Machine-learning estimates, not calculations

rock-salt MgO, Be interstitial with interstitial Cl as its nearest neighbour / estimated HSE06 (remark: shallow levels aren't counted) / position of the +1/-1 level above the VBM: 5.89 eV
quartz-type GeO2, In on Ge's site next to a vacancy of Ge / ML-predicted HSE06 / binding energy (positive if they attract) (between neutral defects): 1.99 eV
wurtzite AlN, substitutional barium on the aluminum sublattice paired with hafnium on the aluminum site / ML-predicted HSE06 / binding energy of the complex formed via Ba_Al(-1) + Hf_Al(+1) → Ba_Al–Hf_Al(0): 0.71 eV
α-Al2O3, complex of Br occupying one O site and the La_Al substitutional defect at nearest-neighbour separation / estimated HSE06 (remark: shallow levels aren't counted) / ε(+1/-1) − E_V: 7.35 eV
SiC in F-43m, interstitial nickel diffusion, 3C, charge +1 / ML-HSE06 / migration barrier: 1.87 eV
diamond, Li_i interstitial beside a Li_i interstitial / ML-estimated HSE06 (remark: shallow levels aren't counted) / distance of the +2/+1 level below the conduction band: 2.59 eV
GaP, Si atom at an interstitial site, q = 0, zinc-blende / ML-predicted r2SCAN / hopping barrier for long-range diffusion: 0.77 eV
zinc-blende CdTe, S_Te-Cd_i complex / ML-estimated HSE06 / binding energy with pair and constituents neutral: 0.43 eV